Estimates for ideal, clean interfaces

compound & method & remark & result \\
\hline
P42/mnm SnO2(110) on Cmce Ba5Sb4(100) & surrogate r2SCAN+rVV10 & - & work of separation (WoS) 1.83 J m⁻² \\
Ce(111) on TiSi2(010) (C49 structure) & surrogate r2SCAN+rVV10 & this method has passed no lab check, and failed one on pairs that react & interfacial cleavage energy 2.75 J m⁻² \\
Fm$\bar{3}$m lead telluride (100) covered by Cmcm vanadium monoboride (010) & surrogate r2SCAN+rVV10 & this method failed a lab check: work of separation & work of separation (WoS) 2.5 J m⁻² \\
P$\bar{4}$2$_{1}$m AgYTe$_{2}$(001) covered by P2/c scandium niobate (010) & surrogate r2SCAN+rVV10 & - & work of separation (WoS) 0.77 J m⁻² \\
I4/mmm NbGa3(101) on P4/mmm CoPt(101) & surrogate r2SCAN+rVV10 & - & work of separation (WoS) 3.59 J m⁻² \\
P-62m Pd2Ge(11-21) on P-31m PbSb2O6(10-11) & surrogate r2SCAN+rVV10 & this method failed a lab check: work of separation & work of separation (WoS) 1.36 J m⁻² \\
Pnnm copper diselenide (101) covered by P6$_{3}$/mmc Ti$_{2}$InN(0001) & surrogate r2SCAN+rVV10 & - & work of separation (WoS) 4.42 J m⁻² \\
I4/mmm barium orthoplumbate (001) covered by Fd$\bar{3}$m HfW$_{2}$(100) & surrogate r2SCAN+rVV10 & this method failed a lab check: work of separation & work of separation (WoS) 2.16 J m⁻² \\
R$\bar{3}$m cadmium cyanamide (01$\bar{1}$2) covered by P$\bar{3}$m1 CaMg$_{2}$As$_{2}$(0001) & surrogate r2SCAN+rVV10 & - & work of separation (WoS) 0.74 J m⁻² \\
Im$\bar{3}$m cesium(110) covered by Fd$\bar{3}$m Pd$_{13}$Te$_{3}$(100) & surrogate r2SCAN+rVV10 & - & work of separation (WoS) 1.24 J m⁻² \\
Pbam Ru5Si3(010) on P-3m1 MgAl2C2(10-11) & surrogate r2SCAN+rVV10 & this method failed a lab check: work of separation & work of separation (WoS) 2.55 J m⁻² \\
P4/mmm FePt(001) on C2/m Hf2Te(001) & surrogate r2SCAN+rVV10 & - & work of separation (WoS) 2.26 J m⁻² \\
Pmmn Cu$_{3}$Sn(100) covered by Cmce cobalt digermanide (110) & surrogate r2SCAN+rVV10 & - & work of separation (WoS) 2.31 J m⁻² \\
Pm$\bar{3}$m Ca$_{3}$SnO(110) covered by I$\bar{4}$2d copper indium diselenide (110) & surrogate r2SCAN+rVV10 & - & work of separation (WoS) 1.38 J m⁻² \\
I4/mmm Ba$_{2}$HfS$_{4}$(001) covered by Fm$\bar{3}$m gold(111) & surrogate r2SCAN+rVV10 & this method failed a lab check: work of separation & work of separation (WoS) 0.8 J m⁻² \\
Cmcm niobium monoboride (010) covered by Fd$\bar{3}$m Pd$_{13}$Te$_{3}$(100) & surrogate r2SCAN+rVV10 & - & work of separation (WoS) 5.15 J m⁻² \\